# Learned estimates of DFT results for materials that may not exist (not calculations)

We ran ML-r²SCAN on a learned potential's paths on vacancy-mediated Rb self-diffusion in RbZnF3 (rubidium trifluorozincate) (Pm-3m) (ion charge: 1, path: the easiest) and found that its migration barrier is 2.12 eV. We ran ML-r²SCAN+rVV10 on a Va_Se^0 center in thallium lead selenide (Tl2Pb2Se3) (C2/m) (μ_Se at the Se-rich limit) and found that its formation enthalpy is 2.16 eV.